Machine-learning estimates, not calculations

surrogate HSE06 run on HfO2 in Pca21, Al_Hf-Lu_Hf pair finished: pair binding energy at total charge +1 = 1.28 eV
ML-estimated HSE06 run on α-GaN, Mn on the Ga site next to P at a N site (remark: shallow levels aren't counted) finished: energy of the +2/+1 transition above the valence band top = 0.47 eV
ML-predicted HSE06 run on β-Si3N4, nearest-neighbor pair of a carbon atom at an interstitial site and a hafnium atom occupying a silicon site finished: binding energy with the Fermi level at the conduction band's bottom = -0.32 eV
ML-HSE06 run on Hf0.5Zr0.5O2 in hafnia's polar orthorhombic form, with Hf and Zr in alternate (001) planes, Y occupying one Zr site directly beside Li substituting for Hf (remark: shallow levels aren't counted) finished: transition level above valence band (-1/-2) = 1.48 eV
surrogate HSE06 run on α-Al2O3 in R-3c, Be_Al-F_O pair finished: binding energy (Fermi level at mid-gap) = 1.02 eV
ML-HSE06 run on diamond cubic Si in Fd-3m, Pd on Si's site next to Sn on Si's site finished: binding energy for Pd_Si(-1) + Sn_Si(0) → Pd_Si–Sn_Si(-1) = 0.13 eV
surrogate HSE06 run on 4H-SiC in P63mc, nearest-neighbor pair of substitutional zinc on the carbon sublattice and germanium replacing a carbon atom finished: binding energy, neutral complex from neutral partners = 0.47 eV
estimated HSE06 run on baddeleyite (ZrO2), Sb on the Zr site beside substitutional S on the O sublattice (remark: shallow levels aren't counted) finished: +5/+3 level below the conduction band minimum = 4 eV
ML-estimated HSE06 run on β-Ga2O3, Li replacing a Ga atom next to Re on the Ga site (remark: shallow levels aren't counted) finished: ε(+1/0) − E_V = 2.03 eV
ML-HSE06 run on α-quartz SiO2, P substituting for Si as a nearest neighbour of the Y_Si substitutional defect (remark: shallow levels aren't counted) finished: energy of the +2/+1 transition above the valence band top = 0.13 eV